formula & symmetry & case & functional & remark & result \\
\hline
PtCu5Sn4 & C2/m & - & ML-r2SCAN & - & estimated bandgap 0.00 eV \\
WCs$_2$Cl$_6$ & C2/m & - & ML-r2SCAN+U+rVV10 & without LO-TO splitting & maximum zone-center phonon frequency (no LO-TO splitting) 328 cm-1 \\
3C-SiC/Er$_{0.7}$Zr$_{0.3}$O$_{1.65}$ interface & - & - & ML-r2SCAN with hybrid band edges & a learned potential made the glass; this method failed a lab check; 4f levels left out & CBO (Er$_{0.7}$Zr$_{0.3}$O$_{1.65}$ relative to 3C-SiC) 2.74 eV \\
PtF4 & Fdd2 & interstitial H & ML-HSE06 & further charges may be stable & (+1/0) defect level above the top of the valence band 1.48 eV \\
Si0.09375Ge0.90625/Si0.71875Ge0.15625Sn0.125 on Si0.375Ge0.625(001) & - & - & ML-HSE06+SOC & this method failed a lab check & CBO (Si$_{0.71875}$Ge$_{0.15625}$Sn$_{0.125}$ − Si$_{0.09375}$Ge$_{0.90625}$) -0.32 eV \\
AgNa & Cmcm & - & ML-HSE06+D3 & - & formation energy 0.05 eV atom⁻¹ \\
ZrSiTe contact to monolayer ZrSe$_2$ & - & - & ML-r2SCAN+rVV10 & - & ideal work of separation (unrelaxed) 0.27 J/m^2 \\
Rb$_3$RaBiP$_4$O$_{14}$ & P2$_1$ & - & ML-HSE06 & - & estimated bandgap 5.97 eV \\
interface of AlSb$_{0.875}$As$_{0.125}$ with In$_{0.5}$Ga$_{0.5}$As$_{0.875}$P$_{0.125}$, coherently strained to (001)-oriented InP & - & - & ML-HSE06+SOC & this method failed a lab check & VBO (AlAs$_{0.125}$Sb$_{0.875}$ − In$_{0.5}$Ga$_{0.5}$As$_{0.875}$P$_{0.125}$) 0.37 eV \\
Dy$_2$O$_3$ & P2$_1$ & - & ML-r2SCAN & - & hole eff. mass 4.7 mₑ \\
S-Ba-Ga-Sb glass (19 at.% Ba, 5 at.% Ga and 5 at.% Sb, balance S) & - & - & ML-HSE06 & a learned potential made the glass & estimated E$_g$ (without band tails) 2.53 eV \\
4H-SiC/Zr$_{0.2}$Si$_{0.8}$O$_2$ interface & - & - & ML-r2SCAN with hybrid band edges & a learned potential made the glass; this method failed a lab check & CBO (Si$_{0.8}$Zr$_{0.2}$O$_2$ relative to 4H-SiC) 2.38 eV \\
Nb$_3$MnS$_6$ & P6$_3$22 & - & ML-PBEsol & - & resistivity ρ at 300 K 85 μΩ cm \\
interface of In$_{0.5}$Ga$_{0.5}$As$_{0.625}$P$_{0.375}$ with In$_{0.25}$Al$_{0.75}$As$_{0.1875}$Sb$_{0.8125}$, coherently strained to (001)-oriented GaSb & - & - & ML-HSE06+SOC & this method failed a lab check & CBO (In$_{0.25}$Al$_{0.75}$As$_{0.1875}$Sb$_{0.8125}$ − In$_{0.5}$Ga$_{0.5}$As$_{0.625}$P$_{0.375}$) 1.15 eV \\
NbAlO$_4$ & C2/m & substitutional Br impurity at the O site & ML-HSE06 & further charges may be stable & (+1/0) defect level above the top of the valence band 4.08 eV \\
MnCa$_2$As$_2$ & Cmc2$_1$ & - & ML-r2SCAN and PBEsol+U & - & ε$_s$ 16.0 \\